{"formula": "SrLaAlGeO6", "sg": "Pna21", "xc": "ML-DFT-r2SCAN", "hole effective mass [mₑ]": 2.6}